Surrogate-model predictions

rhombohedral Ba$_{2}$BiSbO$_{6}$ (01-12) on cubic rubidium fluoride (100) by ML-estimated r2SCAN+rVV10 => work of interfacial separation 0.55 J/m2
P63/mmc Sr(10-10) on Fm-3m Pd(100) by ML-estimated r2SCAN+rVV10 => work of interfacial separation 3 J/m2